Rough figures, taken from calculations and perturbed at random

crystal, symmetry, case, theory, remark, binding energy (positive if they attract) (La_Hf(-1) + Sr_Hf(0) → La_Hf–Sr_Hf(-1)) [eV]
monoclinic HfO2, P21/c, La on Hf's site next to Sr on Hf's site, approximate DFT-HSE06, the host may rearrange around La_Hf–Sr_Hf(-1); the host may rearrange around Sr_Hf(0), 0.14